# Estimates from a network trained on simulations for known or invented materials

BiCsS2 (R-3m); ML-r²SCAN+rVV10; F_vib(298 K): -52 meV per atom
YBe2Si14Os6 (P1); ML-DFT-r2SCAN; F_vib(298 K): 24 meV per atom
CaNiC2O6 (R-3); ML-r²SCAN+U; F_vib(298 K): 83 meV per atom
NpNS4F (P2_1/c); ML-DFT-r2SCAN; F_vib(298 K): 6 meV per atom